Estimates, from a fitted model

Li0.8Co0.95Ni0.05Sb displays an ML-estimated Debye temperature of 352 kelvin.

Rb3V5Hg2H6O19 displays an ML-estimated elastic constant C11 of 62 GPa.

Ga0.9Al0.1S displays an ML-estimated elastic constant C44 of 10.7 GPa.

tetragonal YNbSi (space group P4/nmm) displays an ML-estimated c-axis lattice constant of 10.1 angstroms.

BaAg4Sb2 displays an ML-estimated mean atomic volume of 24.3 Å³.

TlAl0.4Fe0.6O2 displays an ML-estimated fundamental gap of 2.32 eV.

Ce0.81Gd0.19O2 displays an ML-estimated fundamental gap of 3.15 eV.

HoSn5Zr displays an ML-estimated rigidity modulus of 39.8 GPa.

Tb2Fe3Si5 displays an ML-estimated Debye temperature of 485 kelvin.

trigonal Eu0.85Cs0.15Mn2Sb2 [P-3m1] displays an ML-estimated thermal conductivity λ of 0.0180 W/(cm K).

Zn3CoO4 displays an ML-estimated fundamental gap of 3.33 eV.

tetragonal Nd3Tl4Ca4O2 (space group I4/mmm) displays an ML-estimated c-axis lattice constant of 9.4 angstroms.

CdS0.97Se0.03 displays an ML-estimated fundamental gap of 2.42 eV.

P3Ru2 (Pbcn) displays an ML-estimated fundamental gap of 1.03 eV.

AlS displays an ML-estimated enthalpy of formation ΔH_f of -1.22 eV/at..

Nd3AlN4 displays an ML-estimated direct gap of 1.64 eV.